Machine-learning estimates for known or invented materials (not first-principles results):

ML-HSE run on Sr(OH)F [R3m, no. 160] finished: estimated Eg^SOC = 6.39 eV
ML-HSE run on ordered Sn0.125Si0.875O2 [Immm, no. 71] finished: estimated Eg^SOC = 5.51 eV
ML-r²SCAN+rVV10 run on Li2TcBr6 [I41/amd, no. 141] finished: estimated Eg^SOC = 1.53 eV
ML-HSE run on Ba3Sn2As4 [C2/c, no. 15] finished: estimated Eg^SOC = 1.04 eV
ML-r²SCAN run on Hf4Zr2S3N6 [C2] finished: estimated Eg^SOC = 1.70 eV
ML-r²SCAN run on Cu2Au4ZnIn [R-3m] finished: estimated Eg^SOC = 0.00 eV
ML-HSE run on Ba6Sb3IBr2 [P-3m1, no. 164] finished: estimated Eg^SOC = 1.32 eV
ML-HSE run on Bi2GaHfVO9 [P21/c, no. 14] finished: estimated Eg^SOC = 3.18 eV
ML-r²SCAN run on SrRhIrAs2 [I-4m2, no. 119] finished: estimated Eg^SOC = 0.00 eV
ML-HSE run on MnAlTaO6 [Cm] finished: estimated Eg^SOC = 2.95 eV
ML-r²SCAN+rVV10 run on Na2CaCdSb2 [P-4m2, no. 115] finished: estimated Eg^SOC = 0.77 eV
ML-r²SCAN run on Te4W3 [Cm, no. 8] finished: estimated Eg^SOC = 0.00 eV
ML-r²SCAN+rVV10 run on SrZnSn2Se6 [C2/c] finished: estimated Eg^SOC = 1.13 eV
ML-HSE run on Zn3B4O9 [Fmm2, no. 42] finished: estimated Eg^SOC = 5.49 eV
ML-r²SCAN+rVV10 run on In2MgBi [P4mm] finished: estimated Eg^SOC = 0.00 eV
ML-HSE run on HfSe [P-6m2, no. 187] finished: estimated Eg^SOC = 0.00 eV
ML-HSE run on CsRbCaBr4 [I4mm, no. 107] finished: estimated Eg^SOC = 5.37 eV
ML-r²SCAN+rVV10 run on ordered Ga0.5Al0.5Cl3 [P-31m, no. 162] finished: estimated Eg^SOC = 4.06 eV
ML-HSE run on CH7F5N6O2S [P-1, no. 2] finished: estimated Eg^SOC = 5.12 eV
ML-HSE run on Na2AgCoCl6 [P1, no. 1] finished: estimated Eg^SOC = 1.35 eV
ML-r²SCAN run on Cr2Si2BPt2N [P4/nmm] finished: estimated Eg^SOC = 0.00 eV
ML-HSE run on La2PtSb2 [P63/mmc, no. 194] finished: estimated Eg^SOC = 0.00 eV
ML-r²SCAN+U run on Y18SiMo5Se36 [P-3, no. 147] finished: estimated Eg^SOC = 0.96 eV
ML-r²SCAN run on Ti7Fe36B7Au [C2/m, no. 12] finished: estimated Eg^SOC = 0.00 eV
ML-r²SCAN+U run on Cs2Mo3PuO12 [R-3m] finished: estimated Eg^SOC = 1.46 eV
ML-HSE run on C15H22P2 [C2, no. 5] finished: estimated Eg^SOC = 4.43 eV
ML-r²SCANh run on Bi12Y19RhO48 [R-3, no. 148] finished: estimated Eg^SOC = 2.96 eV
ML-r²SCAN run on MoRh5In4 [P4/mmm, no. 123] finished: estimated Eg^SOC = 0.00 eV
ML-HSE run on GaHfBO5 [R-3] finished: estimated Eg^SOC = 6.28 eV
ML-HSE run on Sr5Mg2Co2N6 [C2/m] finished: estimated Eg^SOC = 1.70 eV
ML-HSE run on Fr2NbTe2H5 [Pnma, no. 62] finished: estimated Eg^SOC = 2.00 eV
ML-r²SCAN run on Ir2SbGa [I4/mmm, no. 139] finished: estimated Eg^SOC = 0.00 eV